Within ML-r2SCAN, CaRh2InSi (I4mm) is found to have an electrical resistivity times electron mean free path (ρ·λ) for transport along the best axis of 12.5 ×10⁻¹⁶ Ω m².